Properties predicted by machine learning for real and hypothetical materials (not calculations):

1. Y2Bi2Te (#129): ML-r²SCAN intensity reflection coefficient at 450 nm 42.6 %
2. La2RhAuZn4 (Amm2): ML-r²SCAN intensity reflection coefficient at 450 nm 54.6 %
3. Sr2Hf6As3 (P-62m): ML-r²SCAN intensity reflection coefficient at 450 nm 42.5 %
4. Sc2Pt6SiB (I4mm): ML-r²SCAN intensity reflection coefficient at 450 nm 55.2 %
5. Sc10Si7 (#162): ML-r²SCAN intensity reflection coefficient at 450 nm 45.3 %
6. IrPdGe (#62): ML-r²SCAN intensity reflection coefficient at 450 nm 48.3 %
7. Ca2Sc7AlP3 (#119): ML-r²SCAN intensity reflection coefficient at 450 nm 36.5 %
8. Ni3Cu (#65): ML-r²SCAN intensity reflection coefficient at 450 nm 62.8 %